Read every value below as a machine-learned estimate of what the stated method would give, not as a calculation or measurement. Some random noise has been added.

This section concerns substitutional Mg on the Ga site paired with a single Pt interstitial at nearest-neighbour distance in GaAs (F-43m), whose pair binding energy (neutral charge states, negative if unbound) in estimated HSE06 is about 1.5 eV.
Estimated r2SCAN | Mn at an interstitial site placed at the TiAl3-on-Ge(111) interface (remark: an idealized interface) | solute segregation energy (energy with the dopant at its preferred interface site less that with it in the semiconductor) | -2.4 eV
Property: association energy (energy released on pairing, with all species neutral); system: cuprite Cu2O containing the Ni interstitial and the O interstitial as nearest neighbours; estimated HSE06 value: 1.57 eV.
Estimated impurity-modified work of separation for In(101) on rutile-type MgF2(110) with S at a coverage of 1.18 ML trapped beneath the film (remark: not checked against measurements) (estimated r2SCAN): 0.1 J/m².
